Estimates for ideal, clean interfaces

Within ML-predicted r²SCAN+rVV10, a film of cubic LaPb3 (100) on hexagonal Ti2AlN (0001) is found to have an interfacial work of separation of 2.87 J/m2. Within ML-predicted r²SCAN+rVV10, a film of cubic TbTe (100) on orthorhombic CaTi2O4 (021) is found to have an interfacial work of separation of 1.68 J/m2.